Estimated by a model fitted to DFT

C-type O₃Sc₂, complex formed by a fluorine dopant on an oxygen site and a beryllium interstitial defect by ML-hybrid DFT (HSE06) (remark: shallow levels aren't counted) → transition level above valence band (+3/+1) 4.23 eV
beta-N₄Si₃ (P6₃/m, No. 176), complex formed by a boron dopant on a silicon site and an indium dopant on a silicon site by estimated hybrid DFT (HSE06) → binding energy (positive if they attract) (B_Si(0) + In_Si(-1) → B_Si–In_Si(-1)) 0.52 eV
wurtzite GaN, complex formed by an indium dopant on a gallium site and a tantalum dopant on a gallium site by ML-hybrid DFT (HSE06) → binding energy (positive if they attract) (In_Ga(0) + Ta_Ga(0) → In_Ga–Ta_Ga(0)) 0.1 eV
monoclinic HfO2 (P21/c), B on Hf's site next to interstitial Na by ML-estimated hybrid DFT (HSE06) (remark: shallow levels aren't counted) → transition level above valence band (+1/0) 0.8 eV